Properties predicted by machine learning for real and hypothetical materials (not simulated directly):

Crystal; Symmetry; Case; Theory; ΔH_sol (elemental solute reference) [eV]
rhombohedral Pt; No. 166; dilute In solute; ML-r2SCAN+rVV10; -1.46
Zn; Fm-3m; dilute Rh solute; ML-DFT-r2SCAN; -1.14